Rough figures, taken from calculations and perturbed at random.

For a system consisting of Sb in the Cu matrix (T = 600 K), the approximate r2SCAN meta-GGA segregation energy at the deepest site is -1.17 eV.
Entry for Rh in the Ta matrix (T = 400 K): approximate r2SCAN meta-GGA segregation energy at the deepest site = about -0.3 eV.
With the approximate r2SCAN meta-GGA functional, the segregation energy at the deepest site for Mg in the Ru matrix (T = 550 K) works out to about -1.2 eV.
Based on approximate r2SCAN meta-GGA, the segregation energy at the deepest site for La in the Al matrix (T = 400 K) is estimated at about -2.4 eV.
For Sn in Ta at 400 K, the segregation energy at the deepest site expected from approximate r2SCAN meta-GGA is -0.49 eV.
The segregation energy at the deepest site that approximate r2SCAN meta-GGA assigns to Hf in Pd at 900 K is 0.2 eV.
Q: What is the approximate r2SCAN meta-GGA segregation energy at the deepest site for Nb in the Ni matrix (T = 900 K)? A: -0.74 eV.
Approximate r2SCAN meta-GGA puts the segregation energy at the deepest site for Re in the Pd matrix (T = 450 K) at about -0.9 eV.
With the approximate r2SCAN meta-GGA functional, the segregation energy at the deepest site for Au in the Pt matrix (T = 500 K) works out to -0.61 eV.
Entry for Pb in the W matrix (T = 650 K): approximate r2SCAN meta-GGA segregation energy at the deepest site = about -2.55 eV.
